Surrogate-model predictions

* InGaZnO₄ (IGZO) in P2/m, no. 10, nearest-neighbor Feᵢ–Fᵢ pair, ordered alloy: ML-predicted HSE06 (remark: shallow levels aren't counted) (+2/+1) level relative to the valence band maximum 0.95 eV
* α-quartz GeO2 in P3121, Hf on Ge's site next to K on Ge's site: ML-HSE06 (remark: shallow levels aren't counted) (0/−1) level relative to the valence band maximum 1.64 eV
* monoclinic hafnium oxide in P2₁/c, no. 14, nearest-neighbor Mn_Hf–B_Hf pair: estimated HSE06 (remark: shallow levels aren't counted) (−1/−2) level relative to the valence band maximum 2.08 eV
* 4H-SiC in P63mc, Ti on Si's site next to interstitial Cr: surrogate HSE06 (remark: shallow levels aren't counted) (+1/0) level relative to the valence band maximum 2.04 eV
* m-zirconia, nearest-neighbor Ga_Zr–B_Zr pair: estimated HSE06 (remark: shallow levels aren't counted) (−2/−4) level relative to the valence band maximum 5.2 eV
* GaN (gallium nitride), nearest-neighbor Sc_Ga–Ca_Ga pair: surrogate HSE06 (remark: shallow levels aren't counted) (0/−1) level relative to the valence band maximum 0.52 eV
* AlN (aluminum nitride), nearest-neighbor Hᵢ–As_N pair: ML-predicted HSE06 (remark: shallow levels aren't counted) (+3/+2) level relative to the valence band maximum 0.26 eV